Rough figures, taken from calculations and perturbed at random

Q: What does approximate r2SCAN give for Br(i) in the -1 charge state in GaSb (zinc-blende) (remark: In r2SCAN, at the highest saddle, a mostly filled level lies 0.26 eV above the host's conduction edge, so with that method's gap the defect may not hold this charge there)?
A: The migration barrier (in all three dimensions) is 1.01 eV.

Q: What does approximate HSE06 give for the V_Si defect paired with Sb substituting for Si at nearest-neighbour distance in diamond cubic Si?
A: The transition level above valence band (+1/0) is 0.39 eV.

Task: estimate the approximate HSE06 result for a nearest-neighbor pair of a V_O vacancy and substitutional Li on the Mg sublattice in MgO (Fm-3m).
Answer: reaction energy gain for Li_Mg(-1) + v_O(0) → Li_Mg–v_O(-1) -0.11 eV

Q: What does approximate HSE06 give for a complex of a N atom occupying an As site and Si at an As site in cubic GaAs?
A: The pair binding energy at total charge -1 is 0.04 eV.

Q: What does approximate r2SCAN give for Ni on the Au site paired with a Au vacancy in Au (fcc) (remark: 2 of the search's elastic bands or relaxations gave no result, which could hide a lower path)?
A: The energy barrier for diffusion (excluding formation) (in all three dimensions) is 0.79 eV.

Task: estimate the approximate HSE06 result for the Al_Si-O_i pair in β-Si3N4 (remark: the host may rearrange around Al_Si–O_i(-3)).
Answer: position of the -1/-3 level above the VBM 3.09 eV

Task: estimate the approximate HSE06 result for Lu replacing a Hf atom paired with substitutional Si on the Hf sublattice in monoclinic HfO2 (P21/c) (remark: some electrons of Lu_Hf–Si_Hf(-2) may be the host's own).
Answer: complex binding energy for total charge -2 -0.19 eV

Task: estimate the approximate r2SCAN result for interstitial He atoms in Ag (fcc).
Answer: migration barrier (in all three dimensions) 0.24 eV

Task: estimate the approximate HSE06 result for a carbon atom occupying an aluminum site next to a magnesium atom occupying an aluminum site in α-Al2O3.
Answer: +2/+1 level relative to the VBM 0.37 eV

Task: estimate the approximate HSE06 result for a nearest-neighbor pair of W substituting for Hf and Sr replacing a Hf atom in HfZrO4 (Pc) (an ordered alloy) (remark: some electrons of Sr_Hf–W_Hf(-5) may be the host's own; Sr_Hf–W_Hf(-5) may not be converged).
Answer: transition level above valence band (-3/-5) 5.43 eV

Q: What does approximate HSE06 give for the Sb_Ge-H_i complex in rutile GeO2 (P42/mnm)?
A: The charge-conserving binding energy for Sb_Ge(+1) + H_i(+1) → Sb_Ge–H_i(+2) is -0.67 eV.

Task: estimate the approximate HSE06 result for F on the O site next to a Li_Zn substitution in crystalline InGaZnO4, with Ga and Zn ordered in rows.
Answer: pair binding energy (F_O(+1) + Li_Zn(+1) → F_O–Li_Zn(+2)) -0.4 eV

Task: estimate the approximate r2SCAN result for interstitial nitrogen diffusion in InP (F-43m) (zinc-blende, charge +1, unpaired electrons: 2) (remark: If the spin changes on the way, to 0 unpaired electrons, the barrier in r2SCAN could be as low as 1.08 eV; If the spin changes on the way, to 0 unpaired electrons, the barrier in HSE06 could be as low as 1.18 eV).
Answer: migration barrier (in all three dimensions) 1.19 eV

Task: estimate the approximate HSE06 result for a nearest-neighbor pair of interstitial F and a S_O substitution in α-quartz SiO2 (P3221) (remark: F_i can rearrange into a lower defect).
Answer: binding energy (attraction positive) for S_O(0) + F_i(0) → S_O–F_i(0) 2.33 eV

Q: What does approximate r2SCAN give for Mg interstitial in the +2 charge state in GaN (P63mc) (wurtzite)?
A: The kinetic barrier to long-range diffusion (in all three dimensions) is 2.68 eV.

Q: What does approximate HSE06 give for the Al_Zr-C_O complex in monoclinic ZrO2?
A: The ε(+1/-3) − E_V is 3.61 eV.

Q: What does approximate HSE06 give for N on Ge's site next to Si on Ge's site in diamond-cubic Ge (Fd-3m)?
A: The binding energy (attraction positive) for N_Ge(+1) + Si_Ge(0) → N_Ge–Si_Ge(+1) is -0.26 eV.

Q: What does approximate HSE06 give for the C_O-Mg_In pair in bixbyite In2O3 (remark: C_O–Mg_In(+5) may not be converged; C_O(+6) may not be converged)?
A: The binding energy at E_F = mid-gap is 3.44 eV.

Q: What does approximate HSE06 give for N vacancy in h-BN (P63/mmc)?
A: The E_C − ε(+1/0) is 1.79 eV.

Task: estimate the approximate HSE06 result for S in place of one As atom next to Si at an In site in CuAu-I ordered InGaAs2 (P-4m2) (an ordered alloy).
Answer: binding energy when E_F lies at mid-gap -0.64 eV

Task: estimate the approximate HSE06 result for the first-neighbour pair formed by a vacant O site and one Al atom in place of a host Sn atom in rutile SnO2 (P42/mnm).
Answer: +2/+1 ionization level above the VBM 0.63 eV

Task: estimate the approximate HSE06 result for a nearest-neighbor pair of a strontium atom occupying a lanthanum site and a Sr_La substitution in hexagonal La2O3 (P-3m1).
Answer: binding energy for Sr_La(-1) + Sr_La(-1) → Sr_La–Sr_La(-2) -0.52 eV

Task: estimate the approximate HSE06 result for N on O's site next to Na on Cu's site in cuprite Cu2O.
Answer: E(0/-1) − E_VBM 0.96 eV

Task: estimate the approximate HSE06 result for substitutional oxygen on the carbon sublattice paired with silicon in place of one carbon atom in 4H-SiC.
Answer: energy lowering upon pairing, O_C(0) + Si_C(0) → O_C–Si_C(0) 1.6 eV

Q: What does approximate HSE06 give for the nearest-neighbour configuration of Nb on the W sublattice and the N-on-Se substitution in bulk 2H-WSe2?
A: The neutral-state association energy is 0.32 eV.

Q: What does approximate HSE06 give for a nearest-neighbor pair of Mg substituting for Al and Ca replacing a La atom in rhombohedral LaAlO3?
A: The binding energy with pair and constituents neutral is 0.03 eV.

Task: estimate the approximate HSE06 result for a N_O substitution paired with Y at a Zr site in zircon-type ZrSiO4 (remark: N_O–Y_Zr(+4) may not be converged; the host may rearrange around N_O–Y_Zr(+1); the host may rearrange around N_O–Y_Zr(+4)).
Answer: thermodynamic +4/+1 level above the valence band 1.73 eV

Q: What does approximate r2SCAN give for the -1 state of mobile interstitial H in WS2 (P63/mmc) (bulk 2H) (remark: r2SCAN's barrier changed by -0.10 eV from the smaller supercell to the larger, so it may not be converged in the cell's size)?
A: The long-range migration barrier (within the (0 0 1) plane) is 0.02 eV.

Q: What does approximate HSE06 give for a complex of one N atom in place of a host O atom and N substituting for O at nearest-neighbour separation in hafnon, HfSiO4?
A: The +1/0 thermodynamic level (from VBM) is 2.66 eV.

Q: What does approximate HSE06 give for the Sb_Si-V_Ge pair in zinc-blende SiGe (F-43m) (an ordered alloy) (remark: Sb_Si–v_Ge(0) can rearrange into a lower defect; Sb_Si–v_Ge can rearrange into a lower defect; v_Ge(-1) can rearrange into a lower defect)?
A: The complex binding energy, Sb_Si(+1) + v_Ge(-1) → Sb_Si–v_Ge(0) is 1.4 eV.

Q: What does approximate HSE06 give for a complex of Li replacing a Ga atom and Si at a Ga site in β-Ga2O3?
A: The thermodynamic +1/0 level above the valence band is 1.73 eV.

Q: What does approximate HSE06 give for interstitial O next to interstitial O in cubic Y2O3 (Ia-3)?
A: The E_B (neutral) is -0.05 eV.